These calculated values have been blurred a little, so none is exact

Task: estimate the approximate HSE06 result for Ga on Mg's site in rock-salt MgO.
Answer: thermodynamic +1/-1 level above the valence band 5.72 eV

Q: What does approximate r2SCAN give for interstitial Fe diffusion in AlN (P63mc) (wurtzite, charge 0, unpaired electrons: 2) (remark: 2 of the search's elastic bands or relaxations gave no result, which could hide a lower path)?
A: The migration barrier (within the (0 0 1) plane) is 1.67 eV.

Q: What does approximate HSE06 give for a vacancy of Sr next to a vacancy of Sr in tetragonal SrTiO3 (remark: sensitive to the host's soft mode; the perfect host can distort, which the reference lacks; the host may rearrange around v_Sr–v_Sr(0); the host may rearrange around v_Sr–v_Sr(-1))?
A: The 0/-1 thermodynamic level (from VBM) is 0.85 eV.

Q: What does approximate HSE06 give for the N_O-N_O complex in monoclinic ZrO2 (P21/c)?
A: The +1/-2 level relative to the VBM is 3.25 eV.

Task: estimate the approximate HSE06 result for Al substituting for Si adjacent to an extra H atom between lattice sites in β-Si3N4.
Answer: 0/-2 level, VBM-referenced 4.32 eV

Q: What does approximate HSE06 give for one Ti atom in place of a host Hf atom immediately neighbouring the O_i defect in monoclinic HfO2?
A: The +1/0 level, VBM-referenced is 1.35 eV.

Q: What does approximate HSE06 give for Al on Si's site next to a vacancy of C in 4H-SiC?
A: The binding energy associated with Al_Si(-1) + v_C(-1) → Al_Si–v_C(-2) is 0.34 eV.

Q: What does approximate HSE06 give for the nearest-neighbour pair of Se on the Si sublattice and Pt on the Si sublattice in diamond cubic Si (Fd-3m)?
A: The ε(+2/+1) referenced to the valence band edge is -0.37 eV.

Task: estimate the approximate HSE06 result for a vacant Zr site beside Ta substituting for Hf in Hf0.5Zr0.5O2 in hafnia's polar orthorhombic form, with Hf and Zr in alternate (001) planes (remark: Ta_Hf–v_Zr can rearrange into a lower defect; v_Zr can rearrange into a lower defect).
Answer: complex binding energy for total charge -1 0.6 eV

Task: estimate the approximate HSE06 result for Zn at a site normally held by Al and the Al monovacancy on neighbouring sites in α-Al2O3 (remark: Zn_Al–v_Al(+2) can rearrange into a lower defect; Zn_Al–v_Al(+1) can rearrange into a lower defect; Zn_Al–v_Al can rearrange into a lower defect).
Answer: position of the +2/+1 level above the VBM 0.81 eV

Task: estimate the approximate HSE06 result for the Al_Zn-V_In complex in crystalline InGaZnO4, with Ga and Zn ordered in rows (remark: Al_Zn–v_In(+1) can rearrange into a lower defect; the host may rearrange around Al_Zn–v_In(+1); Al_Zn–v_In can rearrange into a lower defect; the host may rearrange around v_In(0)).
Answer: binding energy (positive if they attract) (Al_Zn(+1) + v_In(0) → Al_Zn–v_In(+1)) 0.19 eV

Q: What does approximate r2SCAN give for Be_int carrying total charge +2 in WSe2 (P63/mmc) (bulk 2H)?
A: The rate-limiting migration barrier (within the (0 0 1) plane) is 0.67 eV.

Q: What does approximate HSE06 give for the F_O-V_O pair in rutile GeO2?
A: The +1/0 level, VBM-referenced is 3.93 eV.

Task: estimate the approximate HSE06 result for the Ga_In-Ga_In complex in bixbyite In2O3.
Answer: Fermi-level-dependent binding energy at the host's own trapped hole's level 0.35 eV

Q: What does approximate HSE06 give for a single Se atom replacing P in the first coordination shell of the Be_In substitutional defect in zinc-blende InP?
A: The charge-neutral pair binding energy is 1.67 eV.

Task: estimate the approximate r2SCAN result for Na migration by the interstitial mechanism in BAs (F-43m) (zinc-blende, charge +1).
Answer: rate-limiting migration barrier (in all three dimensions) 1.51 eV

Task: estimate the approximate HSE06 result for the 1NN complex of the C-on-B substitution with C at a site normally held by N in h-BN (P63/mmc).
Answer: transition level above valence band (+1/0) 0.49 eV

Task: estimate the approximate HSE06 result for one Mg atom in place of a host Ga atom as a nearest neighbour of an interstitial Ga atom in β-Ga2O3.
Answer: pair binding energy at total charge 0 0.56 eV

Task: estimate the approximate HSE06 result for O vacancy in rutile TiO2 (remark: sensitive to the host's soft mode).
Answer: +2/+1 transition level relative to the CBM (downward) 0.14 eV

Task: estimate the approximate HSE06 result for an extra, interstitial Na atom beside S in place of one O atom in α-quartz SiO2 (P3221) (remark: the host may rearrange around Na_i(-1)).
Answer: binding energy for S_O(0) + Na_i(-1) → S_O–Na_i(-1) 1.12 eV

Q: What does approximate HSE06 give for a single Ag atom replacing Zn adjacent to the H_i defect in zinc-blende ZnS?
A: The binding energy, neutral complex from neutral partners is 3.81 eV.

Q: What does approximate HSE06 give for the 0 state of Si on interstitial sites in zinc-blende AlAs (remark: At the highest saddle the closed shell isn't the lowest electronic state; If the spin changes on the way, to 2 unpaired electrons, the barrier in r2SCAN could be as low as 0.52 eV)?
A: The migration barrier (in all three dimensions) is 0.67 eV.

Q: What does approximate HSE06 give for a complex of a vacancy on the C sublattice and a single Be atom replacing C at nearest-neighbour separation in diamond?
A: The fixed-charge binding energy for Be_C(0) + v_C(0) → Be_C–v_C(0) is 4.95 eV.

Q: What does approximate HSE06 give for Mo substituting for W and the H_i defect side by side in 2H-WS2 (P63/mmc)?
A: The transition level below conduction band (+1/0) is 0.71 eV.